Estimates, from a fitted model

ML-estimated atomic volume [Å³]:
KH7Os2Ru 9.9
Te2Ni7 13.1
cubic Os2Sm (#227) 18.3
BaTeRuS6 24
Zn2Sm2GeO7 13.0
ZnSc6Te2 23
Rh3Y5 23
Mn15La2B9 11.2
Si12H13Ni2IO6S2 15.7
V4KO5F 11.3
B6CH10O15S 9.6
monoclinic Ca3Si20P4S4O22 (#14) 16.7
InMg2Li 20
Sc6Ca5AsBrO16 13.4
Re3Ni5Sn2O13 10.9
Pr2Zn16.2Sn0.8 17.0